Calculated results with some random noise added

2H-MoS2 in P63/mmc, vacancy-H pair (V_S–H_i) by approximate HSE06 => (0/-1) charge transition level above the VBM 0.68 eV
anatase TiO2 in I41/amd, Al-N pair (Al_Ti–N_O) by approximate HSE06 (remark: Al_Ti–N_O(+6) may not be converged) => (+6/+4) charge transition level above the VBM 1.7 eV
beta-Ga2O3, C-Li pair (C_O–Li_i) by approximate HSE06 (remark: C_O–Li_i(+5) may not be converged; the host may rearrange around C_O–Li_i(+4); the host may rearrange around C_O–Li_i(+5)) => (+5/+4) charge transition level above the VBM 2.06 eV
bixbyite In2O3 in Ia-3, Mg-Zr pair (Mg_In–Zr_In) by approximate HSE06 => (+1/0) charge transition level above the VBM 0.64 eV
AlN, O-Y pair (O_N–Y_Al) by approximate HSE06 => (+1/-1) charge transition level above the VBM 4.8 eV
β-Si3N4 in P63/m, interstitial O by approximate HSE06 => (+1/0) charge transition level above the VBM 0.28 eV
HfZrO4 in Pc, Al on Zr's site next to W on Hf's site, an ordered alloy by approximate HSE06 => (0/-1) charge transition level above the VBM 3.67 eV
wurtzite GaN in P63mc, As on N's site next to C on N's site by approximate HSE06 => (0/-1) charge transition level above the VBM 1.61 eV
hafnon (HfSiO4), Al-Si pair (Al_Si–Si_Hf) by approximate HSE06 (remark: Al_Si–Si_Hf(+1) can rearrange into a lower defect; Al_Si–Si_Hf can rearrange into a lower defect; the host may rearrange around Al_Si–Si_Hf(+1); the host may rearrange around Al_Si–Si_Hf(+2)) => (+2/+1) charge transition level above the VBM 0.4 eV
α-quartz SiO2 in P3221, C on O's site next to Sn on Si's site by approximate HSE06 (remark: C_O–Sn_Si(-2) has rearranged away from the named sites) => (-1/-2) charge transition level above the VBM 5.65 eV
Ge, Ga-S pair (Ga_Ge–S_Ge) by approximate HSE06 => (0/-1) charge transition level above the VBM 0.36 eV
monoclinic HfO2, Sc-Cu pair (Sc_Hf–Cu_i) by approximate HSE06 => (0/-2) charge transition level above the VBM 5.08 eV
ZnSe, Li-Li pair (Li_Zn–Li_Zn) by approximate HSE06 => (0/-2) charge transition level above the VBM 0.4 eV
monoclinic ZrO2 in P21/c, C on O's site next to N on O's site by approximate HSE06 (remark: a level of C_O–N_O may be missing) => (+1/-3) charge transition level above the VBM 3.73 eV
MgO, magnesium–oxygen divacancy (V_Mg–V_O) by approximate HSE06 => (0/-1) charge transition level above the VBM 3.7 eV
β-SiC, B-vacancy pair (B_C–V_C) by approximate HSE06 => (+1/0) charge transition level above the VBM 1.62 eV
rhombohedral LaAlO3 in R-3c, N on O's site next to a vacancy of La by approximate HSE06 => (+2/+1) charge transition level above the VBM 1.28 eV
Si2N2O in Cmc21, C on N's site by approximate HSE06 => (0/-1) charge transition level above the VBM 2.76 eV
InP, P-Zn pair (P_In–Zn_In) by approximate HSE06 => (0/-1) charge transition level above the VBM 1 eV
monoclinic InGaZnO4 in P2/m, Zn-vacancy pair (Zn_Ga–V_In), ordered alloy by approximate HSE06 (remark: Zn_Ga–v_In(0) can rearrange into a lower defect; the host may rearrange around Zn_Ga–v_In(0); the host may rearrange around Zn_Ga–v_In(-1); Zn_Ga–v_In can rearrange into a lower defect) => (0/-1) charge transition level above the VBM 0.68 eV
Si, divacancy (V2) (V_Si–V_Si) by approximate HSE06 => (0/-1) charge transition level above the VBM 0.33 eV
α-Al2O3, Ga-vacancy pair (Ga_Al–V_Al) by approximate HSE06 (remark: Ga_Al–v_Al can rearrange into a lower defect) => (-1/-2) charge transition level above the VBM 1.45 eV
argutite (GeO2), As-H pair (As_Ge–H_i) by approximate HSE06 => (+2/0) charge transition level above the VBM 3.08 eV
GaP, Cd-vacancy pair (Cd_Ga–V_Ga) by approximate HSE06 (remark: Cd_Ga–v_Ga(0) can rearrange into a lower defect; the host may rearrange around Cd_Ga–v_Ga(0); Cd_Ga–v_Ga can rearrange into a lower defect) => (0/-2) charge transition level above the VBM 0.98 eV